At the ML-DFT-r2SCAN level, AlGeP (#160) (T = 300 K) shows a κ_lat (grain size 100 nm) of 17.5 W/(m K).
At the ML-DFT-r2SCAN level, Hf2SnSiO8 (Pmm2) (at 300 K) shows a κ_lat (grain size 100 nm) of 6.9 W/(m K).